Surrogate-model predictions

Crystal & Case & Method & Complex binding energy for total charge +1 [eV] \\
\hline
4H-SiC & Se at a Si site beside Pd substituting for Si & ML-HSE06 & 1.03 \\